crystal	symmetry	system	functional	remark	result
LiSr4AsS3	P63/mmc	(21-30) surface	ML-r2SCAN+rVV10	-	surface energy per unit area 0.86 J m⁻²
Co₉Te₃Mo₃S₈O₁₆	#18	-	ML-r2SCAN+U	-	predicted band-gap energy 0.93 eV
a-GeSb (atomic ratio Ge:Sb = 30:70)	-	-	ML-r2SCAN+D3	a learned potential made the glass	E_form 0.01 eV/atom
Mn₂GeO₅	#15	(001) face	ML-DFT-r2SCAN	-	ionization potential 6.24 eV
GdGaF6	R-3	(10-14) surface	ML-r2SCAN+rVV10	-	surface energy per unit area 0.78 J m⁻²
a-AlScSrOx (Al:Sc:Sr = 80:12:8)	-	-	an ML model of a learned potential	-	ρ_mass 3.19 g/cm^3
Ca₄Sr₃SI₃N₃	#160	-	ML-r2SCAN+rVV10	-	average electron effective mass 0.63 m_0
amorphous indium zinc tin oxide (In₀.₄₆Zn₀.₄₄Sn₀.₁O₁.₃₃)	-	-	ML-r2SCAN+rVV10	a learned potential made the glass	mass density ρm 6.42 g/cm^3
TiNi₂S₂ bilayer	-	-	ML-r2SCAN+rVV10	this method failed a lab check	ideal work of separation 0.415 J m⁻²
SnAlInO₅	#10	(001) face, from the bulk band edges	ML-DFT-r2SCAN	-	ionization potential 7.85 eV
silicon(IV) sulfide (SiS₂)	#199	Si vacancy defect	ML-r2SCAN with HSE06 band edges	further charges may be stable	charge-state transition level (+/0) referenced to the VBM 0.99 eV
Sb (0001)–CaMoO₄ (112) interface	-	-	ML-r2SCAN+rVV10	this method failed a lab check	work of separation W_sep 0.30 J m⁻²